Formula; Space group; System; Method; Remark; Result
yttrium actinium sulfide (Y3AcS4); P2/c, monoclinic; (10-1) slab; ML-r2SCAN+rVV10; -; specific surface energy 0.8 J m-2
HfRh on amorphous ZrO2; -; -; ML-DFT-r2SCAN; "a learned potential made the glass; this method failed a lab check"; effective work function 3.8 eV